For the model, TaGeDyO6 gets an ML-estimated static dielectric constant of 28.5.
For the model, BaHfNb2O8 gets an ML-estimated static dielectric constant of 63.
For the model, BaCu2Br6 gets an ML-estimated static dielectric constant of 7.2.
For the model, In2W3O8 gets an ML-estimated static dielectric constant of 17.6.